According to ML-r2SCAN+rVV10, C10H9Mo2N3O8 (P1) has a predicted energy gap of 2.6 eV.

According to ML-HSE, monoclinic C5H4ZnN2O5 (P21, #4) has an electronic contribution to the dielectric constant of 2.6.

At the ML-r²SCAN level, TiNi on CdTe(110) shows an interfacial energy per unit area (γ_int) of 0.5 J m-2.

According to ML-r2SCAN+rVV10, Amm2 BaTiO3(100) on F-43m GaP(110), fit 2 (remark: this method failed a lab check) has a W_sep of 0.7 J m-2.

At the ML-r2SCAN+rVV10 level, trigonal LaHf2Te5 (P-3m1, #164) (remark: without LO-TO splitting) shows a highest-frequency Γ mode without LO–TO splitting of 184 1/cm.

At the ML-r2SCAN+rVV10 level, rhombohedral Pd3VTe4 (R3m, #160) shows a formation enthalpy of -0.3 eV per atom.

According to ML-r²SCAN, TaNi6Ga (P4/mmm) has a Drude plasma energy ħΩ_p of 2.2 eV.

At the ML-r2SCAN with HSE06's shift level, As32Bi7Se61 glass (remark: a learned potential made the glass; this method failed a lab check) shows a predicted Tauc gap of 1.5 eV.

At the ML-r²SCAN level, a VAu2/Ge(100) Schottky junction shows an interfacial energy per unit area (γ_int) of 0.7 J m-2.

According to ML-r²SCAN, tetragonal Hf4CoIr3Pt4 (P42/mmc, #131) has a bulk resistivity at room temperature of 19 μΩ·cm.

According to ML-r²SCAN, the arsenic–tin anti-site defect pair in monoclinic SnAs2 (P21/c, #14) (charge: 0) has an E_f (close antisite pair) of 0.7 eV.

At the ML-GGA-PBEsol level, tetragonal TbNiBC (P4/nmm, #129) shows a shear elastic modulus of 94 GPa.

At the ML-r²SCAN level, orthorhombic Zr2Zn2Co3Ni7Ru2 (Cmmm, #65) shows a predicted energy gap of 0.0 eV.

According to ML-HSE, amorphous La64Sb36 oxide (remark: a learned potential made the glass) has a predicted band gap including tail states of 4.4 eV.

According to ML-r²SCAN, Mg2Al2O5 (P2/m) has an electron band mass of 0.4 mₑ.

At the ML-r2SCAN with HSE06 band edges level, a V3Pt/AlGaAs2(001) Schottky junction (remark: this method failed a lab check) shows an E_c − E_F at the interface of 1.0 eV.